A fitted model's guesses (not simulated directly):

* trinickel diselenide (10-11)/palladium silicide (10-10) interface: ML-r²SCAN+rVV10 (remark: this method failed a lab check) work of interfacial separation 1.8 J m⁻²
* LiPd(10-10)/ε-GaSe(0001) interface: ML-r²SCAN+rVV10 (remark: this method failed a lab check) work of interfacial separation 0.7 J m⁻²
* ZrW2(110)/HoHg(110) interface: ML-r²SCAN+rVV10 (remark: this method failed a lab check) work of interfacial separation 3.4 J m⁻²
* cesium tellurium chloride (111)/dinickel germanide (101) interface: ML-r²SCAN+rVV10 (remark: this method failed a lab check) work of interfacial separation 0.5 J m⁻²
* tantalum hemicarbide (0001)/magnesium hydride (100) interface: ML-r²SCAN+rVV10 (remark: this method failed a lab check) work of interfacial separation 2.6 J m⁻²
* LaMg3(100)/lithium telluride (111) interface: ML-r²SCAN+rVV10 (remark: this method failed a lab check) work of interfacial separation 0.6 J m⁻²
* Pd16S7(110)/boron phosphide (110) interface: ML-r²SCAN+rVV10 (remark: this method failed a lab check) work of interfacial separation 2.3 J m⁻²
* F-43m LiZnP(110) on R-3 Ba2BiSbO6(01-12): ML-r²SCAN+rVV10 (remark: this method failed a lab check) work of interfacial separation 0.9 J m⁻²
* Pm-3n V3Sn(110) on Pnma IrGe(101): ML-r²SCAN+rVV10 (remark: this method failed a lab check) work of interfacial separation 5.2 J m⁻²
* Ti5Si4(001)/CdZnTe2(001) [zincblende (100)] interface: ML-r²SCAN+rVV10 (remark: this method failed a lab check) work of interfacial separation 1.7 J m⁻²
* praseodymium oxyiodide (001)/Zr3Te(100) interface: ML-r²SCAN+rVV10 (remark: this method failed a lab check) work of interfacial separation 0.6 J m⁻²
* magnesium bromide (0001)/gallium phosphate (10-12) interface, coincidence cell 3: ML-r²SCAN+rVV10 (remark: this method failed a lab check) work of interfacial separation 0.2 J m⁻²
* tungsten carbide (11-20)/zirconium silicate (110) interface: ML-r²SCAN+rVV10 (remark: this method failed a lab check) work of interfacial separation 1.7 J m⁻²
* barium oxide (100)/copper gallium sulfide (101) interface: ML-r²SCAN+rVV10 (remark: this method failed a lab check) work of interfacial separation 0.7 J m⁻²
* thallium chloride (110)/ruthenium diantimonide (110) interface: ML-r²SCAN+rVV10 (remark: this method failed a lab check) work of interfacial separation 0.4 J m⁻²
* Pm-3m ZrIr3(100) on Fm-3m Pd(110), fit 2: ML-r²SCAN+rVV10 (remark: this method failed a lab check) work of interfacial separation 5.0 J m⁻²